Estimates, from a fitted model

Table. ML-estimated band gap [electron volts].
ZrScAgSe4: 1.01
Li2SiSO6: 8.15
AuSm2AgSe4: 1.50
RbSe: 1.89
Rb0.75Na0.25NbS2O9 (Pnma): 3.43
Al1.5Cu0.2Se2.8: 2.27
K3CdFeAs2S9: 1.66
Sr6Si2Bi6O19: 3.18